Predictions of a model fitted to DFT for possibly hypothetical materials.

| compound | space group | theory | interband ε2 at 2 eV |
|---|---|---|---|
| SrMg5Ga2 | Immm | ML-r2SCAN | 30 |
| Ni2Mo4GaSn3 | P-4m2 | ML-r2SCAN | 26 |
| Ti5Al2Cu12Ag5 | Cmmm | ML-r2SCAN | 15 |
| FHf5Rh6 | Cmmm | ML-r2SCAN | 11 |
| TaNiBi | Pmma | ML-r2SCAN+rVV10 | 19 |
| La2MnGe4 | Amm2 | ML-r2SCAN | 18 |
| Sc5SnSe5 | C2/m | ML-r2SCAN | 8 |
| GdAlO2 | P-1 | ML-r2SCAN | 8 |
| Li2Nb3TeS6 | Amm2 | ML-r2SCAN | 4.6 |
| Cu2Zr3Al | P63/mmc | ML-r2SCAN | 21 |
| MgNbRu2 | Fm-3m | ML-r2SCAN | 27 |
| ZnCu2Ni3Sn3 | I4mm | ML-r2SCAN | 15 |